These calculated values have been blurred a little, so none is exact

formula	space group	system	method	remark	result
wurtzite AlN	-	N interstitial beside a Ge atom occupying an Al site	approximate HSE06	-	thermodynamic charge transition level (0/-2) from the valence band 4.38 eV
MgO	Fm-3m	N on O's site next to Ti on Mg's site	approximate HSE06	-	fixed-charge binding energy (q = +1) 2.97 eV
α-Al2O3	-	nearest-neighbour pair of La at a site normally held by Al and a vacancy left by a missing O atom	approximate HSE06	-	position of the -1/-2 level above the VBM 7.44 eV
4H-SiC	P63mc	fluorine atom at an interstitial site	approximate HSE06	-	location of ε(+1/-1) above the valence band edge 0.83 eV
ZrSiO4	I41/amd	N_O substitutional defect adjacent to a single O vacancy	approximate HSE06	-	binding energy (positive if they attract) (N_O(0) + v_O(+2) → N_O–v_O(+2)) 0.54 eV
diamond cubic Si	Fd-3m	1NN complex of one S atom in place of a host Si atom with a vacancy on the Si sublattice	approximate HSE06	-	association energy for S_Si(0) + v_Si(-1) → S_Si–v_Si(-1) 2.59 eV
HfO2	P21/c	As interstitial with charge -1, monoclinic	approximate HSE06	-	kinetic barrier to long-range diffusion (within the (1 0 0) plane) 1.16 eV
beta-Ga2O3	C2/m	substitutional N on the O site adjacent to the Li_Ga substitutional defect	approximate HSE06	-	binding energy (positive if they attract) (Li_Ga(0) + N_O(+2) → Li_Ga–N_O(+2)) 3.43 eV
cubic BN	-	nearest-neighbour pair of O substituting for N and a single Si atom replacing B	approximate HSE06	-	ε(+2/0) measured down from the conduction band edge 1.67 eV
wurtzite GaN	P63mc	Ge on Ga's site next to Li on Ga's site	approximate HSE06	-	fixed-charge binding energy for Ge_Ga(+1) + Li_Ga(-2) → Ge_Ga–Li_Ga(-1) 1.03 eV
zinc-blende GaP	-	S_P substitutional defect with H at an interstitial site as its nearest neighbour	approximate HSE06	-	thermodynamic charge transition level (+2/0) from the valence band 0.98 eV
α-quartz SiO2	-	B substituting for Si paired with C at a Si site	approximate HSE06	the host may rearrange around B_Si–C_Si(+1)	ε(+1/0) measured down from the conduction band edge 6.78 eV
HfZrO4	Pc	nearest-neighbor pair of a C_O substitution and C replacing an O atom, an ordered alloy	approximate HSE06	the host may rearrange around C_O–C_O(+8); C_O–C_O(+8) may not be converged; the host may rearrange around C_O–C_O(+6); C_O–C_O(+6) may not be converged; a level of C_O–C_O may be missing	thermodynamic charge transition level (+8/+6) from the valence band 1.59 eV
CoSi2	Fm-3m	Au on Co moving with a neighbouring V_Co, fluorite-type	approximate r2SCAN	-	long-range migration barrier (in all three dimensions) 2.82 eV
beta-Si3N4	P63/m	single C atom replacing N and a single Mg atom replacing Si side by side	approximate HSE06	C_N–Mg_Si can rearrange into a lower defect	transition level above valence band (-1/-2) 2.82 eV
germanium	-	Al on Ge's site next to As on Ge's site	approximate HSE06	-	binding energy (Fermi level at the conduction band's bottom) 0.71 eV
bixbyite Y2O3	-	substitutional N on the O site next to a single H interstitial	approximate HSE06	-	position of the +3/0 level above the VBM 1.08 eV
bixbyite Sc2O3	-	Mg on Sc's site next to Mg on Sc's site	approximate HSE06	the host may rearrange around Mg_Sc–Mg_Sc(+2); the host may rearrange around Mg_Sc–Mg_Sc(+1)	transition level above valence band (+2/+1) 0.46 eV